ML estimates for possibly hypothetical materials (not first-principles results):

Task: estimate the ML-r2SCAN+rVV10 with HSE06 band edges result for P63/mmc K3Bi(10-10) on P63/mmc MoSe2(0001).
Answer: valence band offset of K3Bi with respect to MoSe2 1.1 eV

Task: estimate the ML-r2SCAN+rVV10 with HSE06 band edges result for a film of rhombohedral RbYS2(0001) on orthorhombic Bi2SiO5(110).
Answer: valence band offset of RbYS2 with respect to Bi2SiO5 1.4 eV